Estimated by a model fitted to DFT

Within ML-estimated HSE06 hybrid DFT, an interstitial Li atom neighboring an O vacancy in monoclinic HfO$_2$ is found to have a pair binding energy (positive means attraction) for (V$_{O}$-Li$_{i}$)$^{+3}$ formed from V$_{O}^{+2}$ + Li$_{i}^{+1}$ of -0.17 eV.
An interstitial Cr atom neighboring a Be-for-Si substitution in beta-SiC was studied in ML-estimated HSE06 hybrid DFT (remark: shallow levels aren't counted), where its (+1/0) charge transition level above the VBM equals 1.1 eV.